# Learned estimates of DFT results (not simulated directly)

formula & space group & case & method & remark & result \\
\hline
amorphous 50.9Al₂O₃-24.6Y₂O₃-24.6SiO₂ (mol%) & - & - & ML-r2SCAN meta-GGA & a learned potential made the glass & εs 10 \\
Y₂Ni₄GeSi₃ & P-4m2 & (001) slab & ML-r2SCAN meta-GGA & - & WF 3.6 eV \\
MnV₂F₁₂ & R-3 & - & ML-HSE06 hybrid DFT & - & predicted band gap 2.4 eV \\
Ag₂MnSe₂ & F-43m & (110) slab & an ML model of the study of adsorption in HSE06 (starting from r²SCAN's structures) & - & Ead of H using HSE06 1.0 eV \\